Please note that all values here are machine-learned estimates of the indicated method's results, not actual calculations or measurements. Some random noise has been added.

The film-substrate work of separation (including relaxation, with the impurity remaining on the surface where it is more stable) obtained with ML-predicted DFT (r2SCAN) for a layer of Ru(0001) on a substrate of HfO₂(-111) (baddeleyite structure) with Zr at a coverage of 0.43 ML sandwiched between them (remark: not checked against measurements) is 1.44 J/m2.
With exchange and correlation described by ML-predicted hybrid DFT (HSE06), the pairing energy (neutral pair from neutral constituents, energy released on pairing) for a substitutional silver impurity at the boron site complexed with sodium at an interstitial site in h-BN is 5.1 eV.
For a vacancy of Hf next to Re on Hf's site in HfO2 (Pca21), the E_bind (neutral pair from neutral constituents, positive = bound) at the ML-predicted hybrid DFT (HSE06) level of theory is about 2.6 eV.
Using ML-predicted DFT (r2SCAN), we find that the interface segregation energy (referenced to the dopant inside the semiconductor, negative if the best interface site attracts it) for an interface between ScPt and Si(111) containing the Bi_Si substitutional defect (remark: an idealized interface) is about -1.2 eV.
For a system consisting of the TaN/Ge(111) heterointerface hosting the Si_Ge substitutional defect (remark: an idealized interface), the ML-predicted DFT (r2SCAN) dopant segregation energy (best interface site relative to the semiconductor interior, negative if the interface is preferred) is -0.8 eV.
With the ML-predicted hybrid DFT (HSE06) functional, the binding energy (neutral pair from neutral constituents, positive means attraction) for the Ti_i-Nb_i complex in zincblende CdTe (F-43m, cubic) works out to about 2.21 eV.
In this work, the film-substrate work of separation (including relaxation, with the impurity remaining on the surface where it is more stable) for a film of Rh(111) on IrO₂(101) (rutile type) with an amount of S equivalent to 0.87 ML at the interface (remark: this method has passed no lab check, and failed one on pairs that react) at the ML-predicted r2SCAN+rVV10 level is 1.04 J/m2.
Note that the ML-predicted hybrid DFT (HSE06) binding energy (neutral defects, energy released on pairing) for a Pd dopant on a Zr site paired with the B interstitial in zircon-type ZrSiO$_{4}$ is about 8.1 eV.
Using ML-predicted hybrid DFT (HSE06), we find that the interstitial-to-cluster binding energy for the Ag_i defect bound to a vacancy decorated with one Mg on adjacent substitutional sites in diamond-cubic Ge (Fd-3m) (remark: all defects neutral) is about 2.7 eV.
